Compound	Symmetry	System	Functional	Remark	Result
GaCuCdSnSe4	I-4	interstitial H, in the growth that favours it most	ML-r²SCAN+rVV10 with HSE06 band edges	further charges may be stable	defect formation energy with E_F halfway between the VBM and CBM 1.5 eV
triclinic C12H13NO4S	P-1	point defect N_H, in the growth that favours it most	ML-r²SCAN with HSE06 band edges	further charges may be stable	defect formation energy with E_F halfway between the VBM and CBM 0.6 eV
Ge(SO3)2	P21/c	interstitial Cu, in the growth that favours it most	ML-r²SCAN with HSE06 band edges	further charges may be stable	defect formation energy with E_F halfway between the VBM and CBM 1.4 eV
tetragonal CuRb3Si4	P-4m2	point defect Ni_Cu	an ML model of the study of a defect (r²SCAN, against HSE06's band edges)	further charges may be stable	ΔH_f of the defect at E_F = E_VBM + E_g/2 in its most favorable growth limit 1.3 eV
rhombohedral WSr3O6	R-3	point defect C_O, in the growth that favours it most	ML-r²SCAN with HSE06 band edges	further charges may be stable	defect formation energy with E_F halfway between the VBM and CBM 3.3 eV
orthorhombic Nb2Te3Se8	Pbam	point defect Cr_Nb, in the growth that favours it most	ML-r²SCAN with HSE06 band edges	further charges may be stable	defect formation energy with E_F halfway between the VBM and CBM 0.8 eV
orthorhombic Zr2Sr3O7	Ama2	point defect Sr_Zr, in the growth that favours it most	ML-r²SCAN with HSE06 band edges	further charges may be stable	defect formation energy with E_F halfway between the VBM and CBM 1.4 eV
Cu2CdIn2S5	Cm	Bi on S's site	an ML model of the study of a defect (r²SCAN, against HSE06's band edges)	further charges may be stable	ΔH_f of the defect at E_F = E_VBM + E_g/2 in its most favorable growth limit 1.5 eV